Approximate values from a learned model for known or invented materials (not simulated directly):

ML-r2SCAN run on Zr₅AlN₆ (C2/m, no. 12), neutral N vacancy (V_N), nitrogen-rich environment finished: formation energy = 3.34 eV
ML-r2SCAN run on Ta₃PdS₆ (P6₃22, no. 182), neutral Ta vacancy (V_Ta), tantalum-rich environment finished: formation energy = 4.74 eV